Machine-learning estimates, not calculations

[ML-predicted r2SCAN+rVV10] Pm-3m HoMg(100) on Im-3m Cr(100): work of separation per unit area = 2.51 J/m2
[ML-predicted r2SCAN+rVV10] In(001) deposited on TiSi(210): work of separation per unit area = 1.47 J/m2
[ML-predicted r2SCAN+rVV10] FeB(210) deposited on cubic CsPbBr₃(110) (remark: this method failed a lab check: work of separation): work of separation per unit area = 0.52 J/m2
[ML-predicted r2SCAN+rVV10] Pnma HfSi(210) on P63/mmc Mg(10-11): work of separation per unit area = 1.74 J/m2
[ML-predicted r2SCAN+rVV10] Mo(110) deposited on Ni₂Si(101): work of separation per unit area = 4.6 J/m2
[ML-predicted r2SCAN+rVV10] Pd₃B(010) deposited on Pd₂Si(0001): work of separation per unit area = 2.99 J/m2
[ML-predicted r2SCAN+rVV10] V₃Si(100) deposited on YNiBi(110) (remark: this method failed a lab check: work of separation): work of separation per unit area = 2.49 J/m2
[ML-predicted r2SCAN+rVV10] Hf(0001) deposited on MnTiO₃(011̄2) (remark: this method failed a lab check: work of separation): work of separation per unit area = 3.22 J/m2
[ML-predicted r2SCAN+rVV10] I4/mmm Pt2Si(100) on P-3m1 Ta2C(01-11): work of separation per unit area = 3.52 J/m2
[ML-predicted r2SCAN+rVV10] Co₂MnGa(100) deposited on HfIr₃(100): work of separation per unit area = 6.71 J/m2
[ML-predicted r2SCAN+rVV10] Te(101̄0) deposited on GeSb₂Te₄(0001): work of separation per unit area = 0.24 J/m2
[ML-predicted r2SCAN+rVV10] Fm-3m Ni(110) on I4/mmm Pr2O2Te(101) (remark: this method failed a lab check: work of separation): work of separation per unit area = 1.58 J/m2
[ML-predicted r2SCAN+rVV10] P42/mnm GeO2(100) on P-3m1 MgBr2(0001): work of separation per unit area = 0.16 J/m2
[ML-predicted r2SCAN+rVV10] Ti(0001) deposited on YRh₂(111): work of separation per unit area = 3.79 J/m2
[ML-predicted r2SCAN+rVV10] InGaN₂(100) [wurtzite (11-20)] deposited on Ba₃P₄(010): work of separation per unit area = 1 J/m2
[ML-predicted r2SCAN+rVV10] P63/mmc Zr(10-11) on I4/mmm NbGa3(001): work of separation per unit area = 3.46 J/m2
[ML-predicted r2SCAN+rVV10] Ni₂Ge(100) deposited on trigonal GeO₂(101̄1) (remark: this method failed a lab check: work of separation): work of separation per unit area = 1.53 J/m2
[ML-predicted r2SCAN+rVV10] P4/mmm CoPt(001) on Pm-3m TmIn3(110): work of separation per unit area = 3.27 J/m2
[ML-predicted r2SCAN+rVV10] ZrB₁₂(100) deposited on cubic ZnS(110) (remark: this method failed a lab check: work of separation): work of separation per unit area = 1.15 J/m2
[ML-predicted r2SCAN+rVV10] Gd₂BiO₂(001) deposited on Ta(110): work of separation per unit area = 2.96 J/m2
[ML-predicted r2SCAN+rVV10] SrSi₆N₈(100) deposited on ThSiO₄(110): work of separation per unit area = 1.82 J/m2
[ML-predicted r2SCAN+rVV10] Ni₅Ge₃(110) deposited on SrO(100) (remark: this method failed a lab check: work of separation): work of separation per unit area = 1.19 J/m2
[ML-predicted r2SCAN+rVV10] Ti₅Te₄(110) deposited on Cu(110): work of separation per unit area = 1.52 J/m2
[ML-predicted r2SCAN+rVV10] TiW(100) [bcc (100)] deposited on Rh(111): work of separation per unit area = 5.36 J/m2
[ML-predicted r2SCAN+rVV10] film of Cu(001) on TaN-terminated ε-TaN-structured TaN(112̄1) (remark: this method has passed no lab check, and failed one on pairs that react): interface separation energy = 2.65 J/m2
[ML-predicted r2SCAN+rVV10] MgBe₂N₂(0001) deposited on CdP₂(110): work of separation per unit area = 0.55 J/m2
[ML-predicted r2SCAN+rVV10] InF₃(011̄2) deposited on Ba₂CaWO₆(101): work of separation per unit area = 0.79 J/m2
[ML-predicted r2SCAN+rVV10] Ima2 Ba2In2O5(100) on P63/mmc InGaO3(11-20): work of separation per unit area = 2.4 J/m2
[ML-predicted r2SCAN+rVV10] TiW(110) [bcc (110)] deposited on V₅Si₃(110): work of separation per unit area = 4.93 J/m2
[ML-predicted r2SCAN+rVV10] P63mc MoN(11-20) on P63/mmc Os(10-11): work of separation per unit area = 5.47 J/m2
[ML-predicted r2SCAN+rVV10] Fm-3m YP(100) on Fd-3m ZnGa2O4(100) (remark: this method failed a lab check: work of separation): work of separation per unit area = 1.89 J/m2
[ML-predicted r2SCAN+rVV10] P6/mmm TiB2(10-11) on Cmcm Pd3S(001): work of separation per unit area = 3.39 J/m2